# Surrogate-model predictions (not simulated directly)

With ML-r²SCAN, we obtain for amorphous Sb74Se26 (remark: a learned potential made the glass) a total dielectric constant (electronic + ionic) of 42.
With ML-r2SCAN+rVV10, we obtain for Si2TeS3 in P21/c an estimated bandgap of 2.3 eV.
With an ML model of the study of adsorption in HSE06 (starting from r2SCAN's structures), we obtain for the (22-1) surface of Sc5TeS5 in C2/m a HSE06-calculated hydrogen adsorption energy ΔE_H of 0.3 eV.
Calculations on CuNiAu4 in P21/m with ML-GGA-PBEsol yield a bulk modulus of 175 GPa.
With ML-RPBE, we obtain for the (102) face of ZrTi₃Si₄ in Pmmn, no. 59 a DFT-RPBE CO adsorption energy of -1.1 eV.
Calculations on Pb(001) on Li2O(110) (antifluorite structure) with ML-r2SCAN+rVV10 with HSE06 band edges yield an electron Schottky barrier of 3.8 eV.
Calculations on a thulium substitutional on zinc (Tm_{Zn}) in Mg₂Zn₄Cd₃Sb₆P₂ in P1̄, no. 2 (in the growth that favours it most) with ML-r2SCAN with HSE06 band edges (remark: further charges may be stable) yield a defect formation energy E^f for a mid-gap Fermi level of 1.7 eV.
With ML-r2SCAN+D4, we obtain for the (010) face of Zr₂GeTe₂ in Pnma, no. 62 a work function Φ of 4.8 eV.
Calculations on SrGeSe₂ in Pmn2₁, no. 31 with ML-r2SCAN+rVV10 yield an E_form of -1.3 eV/atom.
With ML-r²SCAN, we obtain for crystalline Al on amorphous SiO2 (remark: a learned potential made the glass; this method failed a lab check) an effective workfunction Φ_eff of 3.9 eV.
Calculations on the (210) face of Rb₂MnSnCl₆ in Fm3̄m, no. 225 (from the bulk band edges) with ML-HSE06 yield an E_vac − E_VBM of 5.7 eV.
Calculations on amorphous 37In₂O₃–30.1TeO₂–26MgO–6.8ZnO (mol%) with ML-r2SCAN+rVV10 (remark: a learned potential made the glass) yield a formation energy of -1.9 eV/atom.